Estimated by a model fitted to DFT

{"formula": "SrNb4O6(001)/ZrH2(101)", "xc": "estimated r²SCAN+rVV10", "work of separation [J/m²]": 1.2}
{"formula": "Re(0001)/FeAs2(010)", "xc": "estimated r²SCAN+rVV10", "remark": "this method failed a lab check: work of separation", "work of separation [J/m²]": 2.6}
{"formula": "RbHoSe2(10-14)/RbTbSe2(10-14)", "xc": "estimated r²SCAN+rVV10", "work of separation [J/m²]": 0.9}
{"formula": "Fm-3m ThP(100) on Pm-3m RuAl(110)", "xc": "estimated r²SCAN+rVV10", "work of separation [J/m²]": 2.9}
{"formula": "TmAu(111)/Rh(111)", "xc": "estimated r²SCAN+rVV10", "work of separation [J/m²]": 3.8}
{"formula": "Pnma GeSe(100) on I41/a SrZnF4(112)", "xc": "estimated r²SCAN+rVV10", "work of separation [J/m²]": 0.3}
{"formula": "P63/mmc Ti2AlC(0001) on Fm-3m LaMg3(110)", "xc": "estimated r²SCAN+rVV10", "work of separation [J/m²]": 2.7}
{"formula": "Ce(001)–Si2N2O(010) interface", "xc": "estimated r²SCAN+rVV10", "remark": "this method failed its lab check", "work of separation [J/m²]": 2.7}
{"formula": "Ti3AlC(100)/Nb2Se9(001)", "xc": "estimated r²SCAN+rVV10", "remark": "this method failed a lab check: work of separation", "work of separation [J/m²]": 3.2}
{"formula": "Au(111) on N-ended Ta2N(0001) (ε-Fe2N structure)", "xc": "estimated r²SCAN+rVV10", "remark": "this method has passed no lab check, and failed one on pairs that react", "work of separation [J/m²]": 1.3}
{"formula": "P63/mmc La(0001) on Cmcm Fe3Al2Si4(010)", "xc": "estimated r²SCAN+rVV10", "work of separation [J/m²]": 2.9}
{"formula": "FeAl6(001)/Hf5Te4(110)", "xc": "estimated r²SCAN+rVV10", "work of separation [J/m²]": 1.3}
{"formula": "Cu(111)/InP(111)B", "xc": "estimated r²SCAN+rVV10", "remark": "this method failed a lab check: work of separation", "work of separation [J/m²]": 2}
{"formula": "PtSi(100)/CoPt(100)", "xc": "estimated r²SCAN+rVV10", "work of separation [J/m²]": 3.8}
{"formula": "Rh(100)/Sc2O3(100)", "xc": "estimated r²SCAN+rVV10", "remark": "this method failed a lab check: work of separation", "work of separation [J/m²]": 1.7}
{"formula": "WSi2(110)/Pt(100)", "xc": "estimated r²SCAN+rVV10", "work of separation [J/m²]": 5}
{"formula": "P6/mmm MgB2(10-10) on Pm-3m NdB6(111)", "xc": "estimated r²SCAN+rVV10", "work of separation [J/m²]": 2.6}
{"formula": "Yb(111)/Hf2S(10-12)", "xc": "estimated r²SCAN+rVV10", "work of separation [J/m²]": 2.1}
{"formula": "FeCo(110)/NbRuSb(100)", "xc": "estimated r²SCAN+rVV10", "remark": "this method failed a lab check: work of separation", "work of separation [J/m²]": 3.1}
{"formula": "Nb(110)–Sn-terminated SrSnO3(010) interface", "xc": "estimated r²SCAN+rVV10", "remark": "this method failed a lab check: a work of adhesion's change between two substrates", "work of separation [J/m²]": 4.1}
{"formula": "MgPd(100)/KLaS2(0001)", "xc": "estimated r²SCAN+rVV10", "remark": "this method failed a lab check: work of separation", "work of separation [J/m²]": 0.4}
{"formula": "Ir(111)/Sr2ZnN2(110)", "xc": "estimated r²SCAN+rVV10", "remark": "this method failed a lab check: work of separation", "work of separation [J/m²]": 2.1}
{"formula": "Rh(001)–corundum-type Ga2O3(0001) interface", "xc": "estimated r²SCAN+rVV10", "remark": "this method failed a lab check: a work of adhesion's change between two substrates", "work of separation [J/m²]": 1.5}
{"formula": "LaZn5(10-10)/LaH2(110)", "xc": "estimated r²SCAN+rVV10", "work of separation [J/m²]": 1.9}
{"formula": "HfSiO4(110)/AlGaN2(100) [wurtzite (11-20)]", "xc": "estimated r²SCAN+rVV10", "work of separation [J/m²]": 1.2}
{"formula": "CuSe2(101)/tetragonal ZrO2(101)", "xc": "estimated r²SCAN+rVV10", "remark": "this method failed a lab check: work of separation", "work of separation [J/m²]": 0.4}
{"formula": "P42/mnm MoO2(100) on Fd-3m LaNi2(100)", "xc": "estimated r²SCAN+rVV10", "work of separation [J/m²]": 2.8}
{"formula": "Ni3C(11-23)/Zr5Te4(110)", "xc": "estimated r²SCAN+rVV10", "work of separation [J/m²]": 2.2}
{"formula": "Cu3Sn(001)/Co2Al9(101)", "xc": "estimated r²SCAN+rVV10", "work of separation [J/m²]": 2.1}
{"formula": "WC(10-11)/CuPN2(100)", "xc": "estimated r²SCAN+rVV10", "remark": "this method failed a lab check: work of separation", "work of separation [J/m²]": 3.4}
{"formula": "Mo3Te4(10-11)/ThN(110)", "xc": "estimated r²SCAN+rVV10", "work of separation [J/m²]": 1.7}
{"formula": "NbSe2(0001)/SrZnO2(001)", "xc": "estimated r²SCAN+rVV10", "remark": "this method failed a lab check: work of separation", "work of separation [J/m²]": 0.6}